interface between NiAl(110) and LaPO4(010) | ML-r2SCAN+rVV10 (remark: this method failed a lab check) | work of interfacial separation per unit area 0.58 J m⁻²
interface between Ba(110) and LiTaO3(11−20) | ML-r2SCAN+rVV10 (remark: this method failed a lab check) | work of interfacial separation per unit area 1.40 J m⁻²